Machine-learning estimates, not calculations

Task: estimate the ML-estimated r2SCAN+rVV10 result for a film of cubic ZnAl$_{2}$O$_{4}$(110) on orthorhombic ZnGeN$_{2}$(010).
Answer: work of separation W$_{sep}$ 2 J/m²

Q: What does ML-estimated r2SCAN+rVV10 give for a film of rutile RuO$_{2}$(110) on cubic InAs(100) (remark: this method failed a lab check: work of separation)?
A: The work of separation W$_{sep}$ is 1.5 J/m².

Task: estimate the ML-estimated r2SCAN+rVV10 result for a film of tetragonal Ba$_{2}$CaWO$_{6}$(112) on orthorhombic SrHfO$_{3}$(001).
Answer: work of separation W$_{sep}$ 3 J/m²

Q: What does ML-estimated r2SCAN+rVV10 give for P42/mnm CrO2(110) on P-1 Nb2Se9(010) (remark: this method failed a lab check: work of separation)?
A: The work of separation W$_{sep}$ is 1 J/m².

Task: estimate the ML-estimated r2SCAN+rVV10 result for a film of orthorhombic Nb$_{5}$B$_{6}$(010) on cubic CdS(110) (remark: this method failed a lab check: work of separation).
Answer: work of separation W$_{sep}$ 2.2 J/m²

Task: estimate the ML-estimated r2SCAN+rVV10 result for a film of fcc Au(111) on trigonal NiTe$_{2}$(0001).
Answer: work of separation W$_{sep}$ 1.2 J/m²

Q: What does ML-estimated r2SCAN+rVV10 give for a film of TaN(10-10) (P-62m) on hexagonal InN(10-10) (remark: this method failed a lab check: work of separation)?
A: The work of separation W$_{sep}$ is 2.9 J/m².

Q: What does ML-estimated r2SCAN+rVV10 give for a film of cubic HfO$_{2}$(111) on hexagonal MoS$_{2}$(0001)?
A: The work of separation W$_{sep}$ is 0.4 J/m².

Task: estimate the ML-estimated r2SCAN+rVV10 result for a film of α-Ti$_{3}$SiC$_{2}$(0001) on rhombohedral Al$_{2}$O$_{3}$(01-12) (remark: this method failed a lab check: work of separation).
Answer: work of separation W$_{sep}$ 2.5 J/m²

Task: estimate the ML-estimated r2SCAN+rVV10 result for Cmcm NiB(010) on Pn-3m SiC2N4(100) (remark: this method failed a lab check: work of separation).
Answer: work of separation W$_{sep}$ 0.8 J/m²

Task: estimate the ML-estimated r2SCAN+rVV10 result for Fm-3m Pd(110) on Cmc21 Ca3Ti2O7(100) (remark: this method failed a lab check: work of separation).
Answer: work of separation W$_{sep}$ 1.3 J/m²

Task: estimate the ML-estimated r2SCAN+rVV10 result for a film of tetragonal TaO$_{2}$(100) on SiO$_{2}$(100) (I-42d) (remark: this method failed a lab check: work of separation).
Answer: work of separation W$_{sep}$ 2.8 J/m²

Task: estimate the ML-estimated r2SCAN+rVV10 result for a film of cubic ZrIr$_{3}$(111) on tetragonal LaOF(001) (remark: this method failed a lab check: work of separation).
Answer: work of separation W$_{sep}$ 1.3 J/m²

Task: estimate the ML-estimated r2SCAN+rVV10 result for a film of cubic ZnS(110) on tetragonal BaHfN$_{2}$(001).
Answer: work of separation W$_{sep}$ 0.6 J/m²

Task: estimate the ML-estimated r2SCAN+rVV10 result for a film of cubic HfRu(110) on cubic PbTiO$_{3}$(110) (remark: this method failed a lab check: work of separation).
Answer: work of separation W$_{sep}$ 3.2 J/m²

Q: What does ML-estimated r2SCAN+rVV10 give for a film of hexagonal Pm(0001) on monoclinic Ni$_{3}$Sn$_{4}$(100)?
A: The work of separation W$_{sep}$ is 3.2 J/m².

Q: What does ML-estimated r2SCAN+rVV10 give for a film of tetragonal HfH$_{2}$(112) on hexagonal CdS(10-10) (remark: this method failed a lab check: work of separation)?
A: The work of separation W$_{sep}$ is 1.2 J/m².

Q: What does ML-estimated r2SCAN+rVV10 give for Ag(111) on MgWO4(−111) (wolframite structure) (remark: this method failed a lab check: a work of adhesion's change between two substrates)?
A: The work of separation W$_{sep}$ is 0.5 J/m².

Q: What does ML-estimated r2SCAN+rVV10 give for a film of half-Heusler TmNiSb(110) on cubic BaZrO$_{3}$(110)?
A: The work of separation W$_{sep}$ is 1.8 J/m².

Q: What does ML-estimated r2SCAN+rVV10 give for a film of orthorhombic PtSi(011) on cubic BaSnO$_{3}$(110) (remark: this method failed a lab check: work of separation)?
A: The work of separation W$_{sep}$ is 2.1 J/m².

Task: estimate the ML-estimated r2SCAN+rVV10 result for a film of oP$_{10}$-CrB$_{4}$(101) on rhombohedral NaErS$_{2}$(10-14) (remark: this method failed a lab check: work of separation).
Answer: work of separation W$_{sep}$ 1.1 J/m²

Q: What does ML-estimated r2SCAN+rVV10 give for a film of bcc Mo(111) on cubic NbC(100)?
A: The work of separation W$_{sep}$ is 3.1 J/m².

Task: estimate the ML-estimated r2SCAN+rVV10 result for Pm-3m ScPd3(100) on P63/mmc Ru(10-10).
Answer: work of separation W$_{sep}$ 4.4 J/m²

Task: estimate the ML-estimated r2SCAN+rVV10 result for a film of tetragonal FePt(100) on cubic AlP(100) (remark: this method failed a lab check: work of separation).
Answer: work of separation W$_{sep}$ 2.5 J/m²

Task: estimate the ML-estimated r2SCAN+rVV10 result for a film of CsCl-type NdCd(111) on fcc Cu(111).
Answer: work of separation W$_{sep}$ 2.3 J/m²

Q: What does ML-estimated r2SCAN+rVV10 give for P-6m2 NbN(10-10) on I41/amd Mo2N(101)?
A: The work of separation W$_{sep}$ is 3.3 J/m².

Q: What does ML-estimated r2SCAN+rVV10 give for a film of cubic LaSe(100) on hexagonal Pt$_{2}$B(0001)?
A: The work of separation W$_{sep}$ is 2.7 J/m².

Task: estimate the ML-estimated r2SCAN+rVV10 result for a film of vacancy-ordered double perovskite Cs$_{2}$ZrCl$_{6}$(110) on tetragonal AlInAs$_{2}$(100) [zincblende (110)].
Answer: work of separation W$_{sep}$ 0.2 J/m²

Q: What does ML-estimated r2SCAN+rVV10 give for a film of cubic V$_{3}$Sb(100) on bcc Mo(100)?
A: The work of separation W$_{sep}$ is 4.9 J/m².

Q: What does ML-estimated r2SCAN+rVV10 give for a film of orthorhombic NiGe(001) on tetragonal MgH$_{2}$(100) (remark: this method failed a lab check: work of separation)?
A: The work of separation W$_{sep}$ is 1.2 J/m².

Task: estimate the ML-estimated r2SCAN+rVV10 result for a film of kagome CoSn(0001) on cubic InSb(111)B (remark: this method failed a lab check: work of separation).
Answer: work of separation W$_{sep}$ 2.3 J/m²

Q: What does ML-estimated r2SCAN+rVV10 give for Pnma Pd3B(010) on I4/mcm Mo5Ge3(101)?
A: The work of separation W$_{sep}$ is 3.5 J/m².